Na2NpS3 (C2/m)
functional: ML-optB86b-vdW
formation energy from the elements: -1.48 eV per atom

Rh5Pd5Zn4Ba2 (Immm, No. 71)
functional: ML-DFT-r2SCAN
formation energy from the elements: -0.34 eV per atom